Task: estimate the ML-r²SCAN+U result for GdHoMo2O8F2 in P4mm, tetragonal (at 300 K).
Answer: frequency ω at which the normalized cumulative κ_L reaches 90% 221 cm⁻¹

Q: What does ML-r2SCAN give for YNiBi in F-43m?
A: The effective e_33 along the optimum direction is 0.2 C m⁻².

Task: estimate the ML-r2SCAN result for Ca3Mg2Pt3 in Immm.
Answer: C33 100 GPa

Task: estimate the ML-r2SCAN result for Sc2MgRu in P3m1, trigonal.
Answer: ρ × λ (best axis) 19 ×10⁻¹⁶ Ω m²